Calculated results with some random noise added

approximate HSE06 gives Mg substituting for Al immediately neighbouring the C_O substitutional defect in α-Al2O3 an energy lowering upon pairing, C_O(0) + Mg_Al(-1) → C_O–Mg_Al(-1) of 0.06 eV.
approximate HSE06 gives Sc on Hf's site next to interstitial H in Hf0.5Zr0.5O2 in hafnia's polar orthorhombic form, with Hf and Zr in alternate (001) planes a binding energy (positive if they attract) (Sc_Hf(-1) + H_i(-1) → Sc_Hf–H_i(-2)) of 0.33 eV.
approximate HSE06 gives one Ge atom in place of a host Si atom and the N_O substitutional defect on neighbouring sites in alpha-quartz SiO2 a binding energy of the complex formed via Ge_Si(0) + N_O(-1) → Ge_Si–N_O(-1) of 0.31 eV.
approximate HSE06 predicts that an Al_Si substitution paired with interstitial fluorine in 4H-SiC has a E_B (neutral) of 3.03 eV.
approximate HSE06 predicts that F on O's site next to Ti on Ga's site in monoclinic Ga2O3 has an equilibrium binding energy at the host's own trapped hole's level of -0.48 eV.
approximate HSE06 gives Be on B's site next to a vacancy of B in h-BN (remark: Be_B–v_B can rearrange into a lower defect; v_B can rearrange into a lower defect) a binding energy (attraction positive) for Be_B(-1) + v_B(0) → Be_B–v_B(-1) of 1.34 eV.
approximate HSE06 predicts that Ga on Sn's site next to Ga on Sn's site in rutile SnO2 has a binding energy of the pair in charge state -2 of -0.25 eV.